A machine-learned model estimated all of the following values to approximate the stated functional; they are not calculations or measurements. Some random noise has been added.

Method: ML-HSE06; property: binding energy (positive if they attract) (between neutral defects); structure: a pair made of a substitutional iron atom and a substitutional selenium atom in Si (elemental silicon); value: 1.88 eV.
The relaxed work of adhesion for the interface between Ni (001) and ZrO₂ (1̄11) (baddeleyite type) containing 2.3e14 atoms/cm² of sulfur (remark: this method failed a lab check: a work of adhesion's change between two substrates), according to ML-r²SCAN+rVV10, is 0.9 J/m².
The predicted binding energy of the complex for neutral pair from neutral constituents (energy released on pairing) for interstitial Mn next to interstitial Pt in diamond-cubic Ge (Fd-3m), using ML-HSE06, is 1.5 eV.
System: the interface between Cu (111) and TiSi-terminated Mn5Si3-structured Ti₅Si₃ (0001) containing 10.5 atoms/nm² of boron (remark: this method has passed no lab check, and failed one on pairs that react); functional: ML-r²SCAN+rVV10; relaxed separation work: 3.5 J/m².
Density functional theory with ML-r2SCAN puts the dopant segregation energy (positive if the dopant prefers the semiconductor interior to every interface site) for a substitutional tin atom located at the SiGe (001)/Ti₀.₈B₀.₂O₁.₆₃N₀.₁₈ boundary (remark: an idealized interface; a learned potential made the glass) at -0.3 eV.
For a system consisting of the Zn (0001)/rock salt-structured LiCl (001) boundary decorated with 0.53 ML of hydrogen (remark: not checked against measurements), the ML-r2SCAN relaxed separation work is about 0.1 J/m².
In the ML-r2SCAN description of substitutional phosphorus on the Si site in the interfacial region of Lu₃Si₅/Si (111) (remark: an idealized interface), the dopant segregation energy (best interface site relative to the semiconductor interior, negative if the interface is preferred) is -0.7 eV.
ML-HSE06 binding energy (positive if they attract) (between neutral defects) for interstitial Mn next to interstitial Pd in 2H-MoS2 (P63/mmc): 1.17 eV.
We consider the CuPd (110)/Sr-terminated cubic perovskite-structured SrVO₃ (001) stack with chlorine at an areal density of 12.3 nm^-2 between the layers (remark: this method has passed no lab check, and failed one on pairs that react), for which the ML-r²SCAN+rVV10 relaxed adhesion energy (work per area to split the interface, minimized over which surface keeps the impurity) is about 1.36 J/m².
Method: ML-HSE06; property: binding energy of the complex (positive means attraction) for neutral defects; structure: Co in an interstitial position adjacent to Zr in an interstitial position in m-hafnia; value: about 0.16 eV.
Note on substitutional selenium placed at the LaGe (relaxed from COD 7222537)-on-Ge (110) interface (remark: an idealized interface): dopant segregation energy with ML-r2SCAN is -3.61 eV.
Method: ML-HSE06; property: binding energy (positive if they attract) (between neutral defects); structure: the complex formed by a substitutional As dopant and a substitutional La dopant in diamond-cubic Ge (Fd-3m, cubic); value: 1.76 eV.
The pairing energy (energy released on pairing) for neutral defects that ML-HSE06 assigns to a pair made of a vacancy on the F sublattice and a B dopant on a Ca site in CaF2 (Fm-3m, cubic) is 0.27 eV.
What does ML-r2SCAN give for the solute segregation energy (energy with the dopant at its preferred interface site less that with it in the semiconductor) of substitutional selenium at the plane of contact between ErSi and Ge (001) (remark: an idealized interface)? -3.1 eV.
With exchange and correlation described by ML-r2SCAN, the bulk-to-interface segregation energy for the niobium interstitial at the boundary between Ge (001) and a film of ZrSi₂ (remark: an idealized interface) is about -2.9 eV.
Within the ML-r2SCAN approximation, the segregation energy (dopant energy at the best interface site minus that inside the semiconductor) for substitutional carbon on the Si site sitting between the V₅Si₃ (relaxed from COD 1539602) film and the SiGe (001) surface (remark: an idealized interface) takes the value -1.71 eV.
